Surrogate-model predictions

Task: estimate the ML-estimated HSE06 result for Ca on Hf's site next to interstitial K in monoclinic HfO2.
Answer: binding energy of the complex formed via Ca_Hf(-2) + K_i(+1) → Ca_Hf–K_i(-1) 0.82 eV

Task: estimate the ML-predicted HSE06 result for the first-neighbour pair formed by the S vacancy and the Be interstitial in bulk 2H-MoS2.
Answer: binding energy of the complex formed via v_S(-1) + Be_i(+1) → v_S–Be_i(0) 2.46 eV

Task: estimate the ML-HSE06 result for a nearest-neighbor pair of a S_O substitution and a N atom occupying an O site in bixbyite In2O3.
Answer: binding energy for all-neutral constituents 0.49 eV

Q: What does ML-predicted HSE06 give for Cl at an O site paired with Cl at an O site in rutile (TiO2)?
A: The binding energy in the neutral charge state is 0.03 eV.

Task: estimate the estimated HSE06 result for interstitial Cr as a nearest neighbour of a single Zr atom replacing Ge in tetragonal GeO2.
Answer: binding energy of the complex formed via Zr_Ge(0) + Cr_i(0) → Zr_Ge–Cr_i(0) 0.37 eV

Task: estimate the ML-estimated HSE06 result for As on Sc's site next to La on Sc's site in cubic Sc2O3 [Ia-3].
Answer: binding energy (positive if they attract) (between neutral defects) 0.39 eV

Task: estimate the ML-estimated HSE06 result for Ca replacing a Si atom next to a Si vacancy in quartz (SiO2) [P3221].
Answer: binding energy of the pair in charge state -2 2.96 eV

Task: estimate the ML-HSE06 result for Ca on Sn's site next to I on O's site in rutile SnO2.
Answer: binding energy of the pair in charge state -1 1.51 eV

Q: What does ML-estimated HSE06 give for Al at a Ga site next to Hf on the Ga site in zinc-blende GaAs?
A: The binding energy (positive if they attract) (between neutral defects) is -0.01 eV.

Q: What does ML-predicted HSE06 give for Ga in place of one Zn atom beside Cu at a Zn site in zinc-blende ZnS [F-43m]?
A: The neutral-state association energy is 2.89 eV.

Q: What does ML-estimated HSE06 give for a complex of substitutional C on the Se sublattice and P in place of one Se atom in sphalerite ZnSe?
A: The energy released by the reaction C_Se(-2) + P_Se(-1) → C_Se–P_Se(-3) is -0.49 eV.

Q: What does surrogate HSE06 give for an interstitial Cu atom directly beside Sc occupying one Zr site in monoclinic ZrO2?
A: The binding energy of the -2 complex is 0.09 eV.

Task: estimate the ML-estimated HSE06 result for Mn at an interstitial site next to a single K interstitial in silicon.
Answer: stabilization energy of the pair in K_i(+1) + Mn_i(0) + e⁻ → K_i–Mn_i(0) 0.39 eV

Q: What does estimated HSE06 give for S at a site normally held by O directly beside Nb substituting for Al in sapphire (Al2O3)?
A: The pair binding energy (Nb_Al(+1) + S_O(0) → Nb_Al–S_O(+1)) is 0.43 eV.

Q: What does ML-estimated HSE06 give for the 1NN complex of N substituting for P with Ca substituting for In in ZB InP?
A: The stabilization energy of the pair in Ca_In(-1) + N_P(0) → Ca_In–N_P(-1) is 0.54 eV.

Q: What does ML-predicted HSE06 give for a complex of N occupying one O site and one Ge atom in place of a host Zr atom at nearest-neighbour separation in HfZrO4 [Pc] (an ordered alloy)?
A: The defect-pair binding energy for Ge_Zr(0) + N_O(+3) → Ge_Zr–N_O(+3) is 1.64 eV.